Output of a DFT surrogate

[ML-r2SCAN+U] CrHPO₃·2H₂O (P2₁2₁2₁): effective mass of a hole (m*h) = 21.0 m0